Estimates, from a fitted model

# ML-estimated C33 [GPa]
Mg0.056Hf0.0392Zr0.0168Al0.888N, 330
molybdenum monocarbide [P-6m2, #187], 872